Approximate values: calculated results with some random noise added.

Property: partitioning energy (bulk Ge minus bulk Si); system: bismuth substituted for germanium or silicon at the interface of Ge grown on Si(110) (1.59×10¹⁴ per cm²); approximate r²SCAN value: 0.0 eV.
[approximate r²SCAN] The partitioning energy (bulk Ge minus bulk Si) for carbon substituted for germanium or silicon at the interface of Ge grown on Si(001) (1.69×10¹⁴ per cm²) is 0.25 eV.
Using approximate HSE06, we find that the dopant energy difference (Si0.75Ge0.25 interior minus Si interior) for Sn_Ge or Sn_Si at the Si0.75Ge0.25/Si(001) interface (1.69×10¹⁴ per cm²) (remark: the alloy is an ordered stand-in) is about 0.05 eV.
The partitioning energy (bulk Ge minus bulk Si) for magnesium substituted for germanium or silicon at the interface of Ge grown on Si(111) (1.95×10¹⁴ per cm²), according to approximate HSE06, is about -1.01 eV.
Entry for C in place of As at the interface of Al0.5Ga0.5As on GaAs(001) (1.56×10¹⁴ per cm²): approximate HSE06 site-energy difference ΔE (Al0.5Ga0.5As interior − GaAs interior) = about -0.3 eV.
The site-energy difference ΔE (Al0.25Ga0.75N interior − GaN interior) for beryllium substituted for aluminum or gallium at the interface between Al0.25Ga0.75N and the GaN(0001) substrate (2.85×10¹⁴ per cm²), according to approximate r²SCAN, is about 0.15 eV.
If you need the dopant energy difference (Si0.5Ge0.5 interior minus Si interior) for N_Ge or N_Si at the Si0.5Ge0.5/Si(110) interface (1.19×10¹⁴ per cm²) (remark: another sort of site lies lower; the alloy is an ordered stand-in), approximate HSE06 gives about -0.25 eV.
The site-energy difference ΔE (AlN interior − GaN interior) for beryllium substituted for aluminum or gallium at the interface between AlN and the GaN(0001) substrate (2.85×10¹⁴ per cm²), according to approximate HSE06, is -0.09 eV.
The approximate HSE06 result for the dopant energy difference (Si0.75Ge0.25 interior minus Si interior) of As_Ge or As_Si at the Si0.75Ge0.25/Si(110) interface (1.19×10¹⁴ per cm²) (remark: the alloy is an ordered stand-in) is about 0.04 eV.
Based on approximate HSE06, the partition energy ΔE (in Si − in Si0.75Ge0.25) for C in place of Ge or Si at the interface of Si on Si0.75Ge0.25(001) (1.66×10¹⁴ per cm²) (remark: the alloy is an ordered stand-in) is estimated at -0.05 eV.
The dopant energy difference (Si0.5Ge0.5 interior minus Si interior) for Sn_Ge or Sn_Si at the Si0.5Ge0.5/Si(111) interface (1.95×10¹⁴ per cm²) (remark: the alloy is an ordered stand-in), according to approximate HSE06, is 0.05 eV.
Q: What is the approximate HSE06 partitioning energy (bulk Ge minus bulk Si) for Mg in place of Ge or Si at the interface of Ge on Si(001) (1.69×10¹⁴ per cm²)? A: about -1.03 eV.
What does approximate HSE06 give for the dopant energy difference (Si0.75Ge0.25 interior minus Si interior) of the Si0.75Ge0.25/Si(001) interface containing Cl interstitials (1.69×10¹⁴ per cm²) (remark: the alloy is an ordered stand-in)? -0.11 eV.
Evaluating the site-energy difference ΔE (Al0.25Ga0.75N interior − GaN interior) for indium substituted for aluminum or gallium at the interface between Al0.25Ga0.75N and the GaN(0001) substrate (2.85×10¹⁴ per cm²) with approximate HSE06 gives about 0.0 eV.
If approximate HSE06 is used for Mg in place of Al, Ga or In at the interface of In0.5Al0.5P on In0.5Ga0.5P(001) (1.55×10¹⁴ per cm²), the resulting site-energy difference ΔE (In0.5Al0.5P interior − In0.5Ga0.5P interior) is 0.24 eV.
Note that the approximate HSE06 site-energy difference ΔE (AlAs interior − GaAs interior) for boron substituted for aluminum or gallium at the interface between AlAs and the GaAs(001) substrate (1.56×10¹⁴ per cm²) is 0.2 eV.
[approximate r²SCAN] The dopant energy difference (Si0.5Ge0.5 interior minus Si interior) for Te_Ge or Te_Si at the Si0.5Ge0.5/Si(111) interface (1.95×10¹⁴ per cm²) (remark: the alloy is an ordered stand-in) is 0.1 eV.
The approximate HSE06 result for the dopant energy difference (GaAs interior minus Ge interior) of the GaAs/Ge(001) interface containing H interstitials (1.55×10¹⁴ per cm²) (remark: another sort of site lies lower) is about 0.34 eV.
